Rough figures, taken from calculations and perturbed at random

HfO2 (hafnium oxide) [#29], pair made of Ta substituting for Hf and C substituting for O by approximate HSE (remark: some electrons of C_O–Ta_Hf(-7) may be the host's own; C_O–Ta_Hf(-7) may not be converged; some electrons of Ta_Hf(-5) may be the host's own; Ta_Hf(-5) may not be converged) → E_b (positive = bound) for n-type limit, E_F = E_c -0.83 eV
α-quartz silica, pair made of P substituting for Si and Mg substituting for Si by approximate HSE (remark: the host may rearrange around Mg_Si(0)) → E_b (positive = bound) for neutral pair from neutral constituents 6.5 eV
Sc2O3 (scandium oxide) [#206], diffusion of the In_{Sc}-v_{Sc} complex, bixbyite, q=-3 by approximate r²SCAN → E_m (3D) 2.1 eV
monoclinic ZrO2 [P21/c], Ga on Zr's site next to Si on Zr's site by approximate HSE (remark: the host may rearrange around Ga_Zr–Si_Zr(+1)) → E_b (positive = bound) for Ga_{Zr}^{0} + Si_{Zr}^{+1} → (Ga_{Zr}-Si_{Zr})^{+1} 1.01 eV
c-silicon, pair made of interstitial Si and an Au substitutional by approximate HSE (remark: Au_Si–Si_i(+1) has rearranged away from the named sites) → E_b (positive = bound) for Au_{Si}^{-1} + Si_{i}^{+2} → (Au_{Si}-Si_{i})^{+1} 3.28 eV
α-quartz GeO2 [P3121], interstitial H by approximate HSE (remark: the host may rearrange around H_i(-1)) → ε(-1/+1) − E_v 4.5 eV
4H-silicon carbide [#186], pair made of Ga substituting for Si and Cl substituting for C by approximate HSE → E_b (positive = bound) for Cl_{C}^{+3} + Ga_{Si}^{-1} → (Cl_{C}-Ga_{Si})^{+2} 2.04 eV
zinc-blende InP [F-43m], O on P's site next to Si on In's site by approximate HSE → E_b (positive = bound) for O_{P}^{0} + Si_{In}^{+1} + e⁻ → (O_{P}-Si_{In})^{0} 1.2 eV
sapphire (alumina), pair made of Ti substituting for Al and Ca substituting for Al by approximate HSE → ε(+1/+2) − E_v 0.59 eV
wurtzite gallium nitride, pair made of interstitial H and C substituting for Ga by approximate HSE → E_b (positive = bound) for C_{Ga}^{+1} + H_{i}^{+1} → (C_{Ga}-H_{i})^{+2} 1.61 eV
monoclinic gallium oxide, pair made of Zn substituting for Ga and Fe substituting for Ga by approximate HSE → E_b (positive = bound) for Fe_{Ga}^{+1} + Zn_{Ga}^{+1} → (Fe_{Ga}-Zn_{Ga})^{+2} -0.6 eV
SnO2 (tin dioxide) [#136], interstitial vanadium diffusion, rutile, q=+3, unpaired electrons: 2 by approximate r²SCAN → migration energy along [0 0 1] 1.14 eV
cubic Y2O3 [Ia-3], Ge on Y's site next to Si on Y's site by approximate HSE → ε(-2/0) − E_v 5.42 eV